Predictions of a model fitted to DFT for known or invented materials (not simulated directly).

Compound; Symmetry; Method; Average phonon frequency [1/cm]
orthorhombic As4 Ir6 O19; Fmm2, #42; ML-r²SCAN; 390
orthorhombic Ac1 Mn2 O5; Pbam, #55; ML-r2SCAN+U; 365